Compound	Symmetry	Functional	Result
LuLa3P4	Cmmm, no. 65	ML-r2SCAN+rVV10	E_form (SOC) -1.79 eV per atom
GaZnMg2	P-62m, no. 189	ML-r²SCAN	imaginary part of the interband dielectric function at 0.75 eV 34.6
Ga2Co15Y2	R-3m, no. 166	ML-r²SCAN	ρλ 16.9 ×10⁻¹⁶ Ω m²
Al2S	Fddd, no. 70	ML-r²SCAN	imaginary part of the interband dielectric function at 1.5 eV 26.4